compound & space group & system & functional & remark & acceptor level (0/-) above E$_{v}$ [eV] \\
\hline
SrF2 & Fm-3m & interstitial F & ML-r²SCAN with HSE06 band edges & further charges may be stable & 2.16 \\
monoclinic Sr$_{2}$ZnBiP & #11 & $\mathrm{Au_{Zn}}$ defect & ML-hybrid DFT (HSE06) & further charges may be stable & 0.16 \\
β-LiAsSe$_{2}$ & - & $\mathrm{P_{As}}$ defect & ML-hybrid DFT (HSE06) & further charges may be stable & 1.31 \\
Fr3MgBeZn6Ga3O14 & P-1 & Ga vacancy & ML-hybrid DFT (HSE06) & further charges may be stable & 1.60 \\
Ge3N4 & Fd-3m & O on N's site & ML-hybrid DFT (HSE06) & further charges may be stable & 3.39 \\
orthorhombic silicon diselenide & #72 & $\mathrm{I_{Se}}$ defect & ML-DD-RSH-CAM & further charges may be stable & 2.56 \\
tetragonal magnesium silicon phosphide & #122 & $\mathrm{Li_{Mg}}$ defect & ML-DD-RSH-CAM & further charges may be stable & 0.31 \\
monoclinic ordered Ga$_{0.75}$Sc$_{0.25}$N & #8 & $\mathrm{N_{Ga}}$ defect & ML-r²SCAN with HSE06 band edges & further charges may be stable & 2.39 \\
Al2Ge2O7 & Fd-3m & Ta on Al's site & ML-r²SCAN with HSE06 band edges & further charges may be stable & 4.96 \\
orthorhombic dicalcium stannide & - & $\mathrm{Li_{Ca}}$ defect & ML-hybrid DFT (HSE06) & further charges may be stable & 0.00 \\
orthorhombic potassium trifluoromethoxide & #20 & $\mathrm{B_{C}}$ defect & ML-DD-RSH-CAM & further charges may be stable & 6.18 \\
trigonal LiCaCuS$_{2}$ & #156 & $\mathrm{Cd_{Ca}}$ defect & ML-hybrid DFT (HSE06) & further charges may be stable & 2.64 \\
BaGaSnH & P3m1 & Na on Ba's site & ML-hybrid DFT (HSE06) & further charges may be stable & 0.00 \\
orthorhombic Ge$_{4}$Se$_{9}$ & #29 & $\mathrm{N_{Se}}$ defect & ML-r²SCAN+rVV10 with HSE06 band edges & further charges may be stable & 1.03 \\
rhombohedral Al$_{3}$O$_{3}$N & #166 & $\mathrm{N_{O}}$ defect & ML-r²SCAN with HSE06 band edges & further charges may be stable & 1.61 \\
tetragonal Ba$_{2}$ZnGe$_{2}$O$_{7}$ & #113 & $\mathrm{Co_{Zn}}$ defect & ML-DD-RSH-CAM & further charges may be stable & 6.89 \\
rhombohedral CdAlSbTe & #160 & $\mathrm{Cr_{Al}}$ defect & ML-hybrid DFT (HSE06) & further charges may be stable & 0.64 \\
orthorhombic AlGe$_{2}$Si$_{2}$As & #44 & $\mathrm{Mg_{Al}}$ defect & ML-r²SCAN with HSE06 band edges & further charges may be stable & 0.03 \\
trigonal gallium phosphate & #152 & $\mathrm{Cu_{Ga}}$ defect & ML-r²SCAN with HSE06 band edges & further charges may be stable & 3.30 \\
trigonal selenium & #152 & $\mathrm{Si_{Se}}$ defect & ML-hybrid DFT (HSE06) & further charges may be stable & 1.02 \\
Mg2CdZn2Te5 & I-4m2 & Li on Mg's site & ML-r²SCAN+rVV10 with HSE06 band edges & further charges may be stable & 0.18 \\
CaAu2SnSe4 & I222 & Al on Sn's site & ML-hybrid DFT (HSE06) & further charges may be stable & 0.05 \\
orthorhombic Y$_{2}$TiO$_{5}$ & #62 & $\mathrm{Nb_{Ti}}$ defect & ML-DD-RSH-CAM & further charges may be stable & 6.02 \\
rhombohedral ordered Cd$_{0.8}$Zn$_{0.2}$Te & #160 & $\mathrm{Ca_{Zn}}$ defect & ML-hybrid DFT (HSE06) & further charges may be stable & 2.06 \\